Output of a DFT surrogate (not calculations):

At the ML-r2SCAN+rVV10 with HSE06 band edges level, hexagonal Si3N4(10-10) on tetragonal SnO2(101) shows a valence-band edge of Si3N4 above that of SnO2 of 1.51 eV.